Machine-learning estimates, not calculations

formula & functional & remark & work of separation W_sep [J m⁻²] \\
\hline
K2MgH4(001) [I4/mmm] on lanthanum oxysulfide (01-11) [P-3m1] & ML-r2SCAN+rVV10 & - & 0.45 \\
copper(111) [Fm-3m] on barium zirconate (110) [Pm-3m] & ML-r2SCAN+rVV10 & this method failed a lab check: work of separation & 1.06 \\
cesium lead fluoride (100) [Pm-3m] on Zr3GeO8(001) [I-42m] & ML-r2SCAN+rVV10 & - & 1 \\
platinum manganese (001) [P4/mmm] on bismuth oxybromide (001) [P4/nmm] & ML-r2SCAN+rVV10 & this method failed a lab check: work of separation & 0.67 \\